Estimates for ideal, clean interfaces

With ML-r²SCAN+rVV10, we obtain for rhombohedral Bi₂Te₃(0001)/cubic CuCl(100) a work of separation W_sep of 0.43 J/m².
Calculations on tetragonal Nb₃B₂(100)/hexagonal close-packed Os(0001) with ML-r²SCAN+rVV10 yield a work of separation W_sep of 5.62 J/m².
With ML-r²SCAN+rVV10, we obtain for P-3m1 CaCd2Sb2(0001) on F-43m CdS(110) a work of separation W_sep of 0.63 J/m².
Calculations on hexagonal Hf₅Ge₃(0001)/cubic InP(111)B with ML-r²SCAN+rVV10 (remark: this method failed a lab check: work of separation) yield a work of separation W_sep of 3.06 J/m².
Calculations on tetragonal TiAl₃(001)/cubic ScAuSn(110) with ML-r²SCAN+rVV10 (remark: this method failed a lab check: work of separation) yield a work of separation W_sep of 2.59 J/m².
With ML-r²SCAN+rVV10, we obtain for tetragonal Zr₃Si(100)/tetragonal BiOI(001) (remark: this method failed a lab check: work of separation) a work of separation W_sep of 1.03 J/m².
Calculations on cubic LuRh₂(111)/cubic SrSe(100) with ML-r²SCAN+rVV10 (remark: this method failed a lab check: work of separation) yield a work of separation W_sep of 1.43 J/m².
Calculations on Rh(001) on ZrO2(001) (tetragonal zirconia structure) with ML-r²SCAN+rVV10 (remark: this method failed a lab check: a work of adhesion's change between two substrates) yield a work of separation W_sep of 1.77 J/m².
Calculations on Cu₃Au(111)/4H-structured SiC(101̄0) with ML-r²SCAN+rVV10 (remark: this method failed its lab check) yield a work of separation W_sep of 2.63 J/m².
Calculations on rhombohedral MoS₂(0001)/orthorhombic perovskite BaTiO₃(100) with ML-r²SCAN+rVV10 yield a work of separation W_sep of 0.6 J/m².
With ML-r²SCAN+rVV10, we obtain for hexagonal MoP(101̄1)/tetragonal Ta₃B₂(110) a work of separation W_sep of 5.16 J/m².
With ML-r²SCAN+rVV10, we obtain for D03 LaMg₃(111)/cubic MgAg(111) a work of separation W_sep of 2.13 J/m².
Calculations on tetragonal TiAl₃(001)/tetragonal Nb₃Si₂(111) with ML-r²SCAN+rVV10 yield a work of separation W_sep of 3.37 J/m².
Calculations on cubic MgPd(111)/B32 LiGa(111) with ML-r²SCAN+rVV10 yield a work of separation W_sep of 2.46 J/m².
With ML-r²SCAN+rVV10, we obtain for B1 NdS(100)/cubic ScB₁₂(100) a work of separation W_sep of 1.94 J/m².
Calculations on orthorhombic V₆Si₅(010)/hexagonal TaSi₂(101̄1) with ML-r²SCAN+rVV10 yield a work of separation W_sep of 4.03 J/m².